NbTlAgCl6 (P-31c); ML-HSE06; predicted band gap: 1.39 eV
PtZnBa2O6 (C2/m); ML-HSE06; predicted band gap: 0.32 eV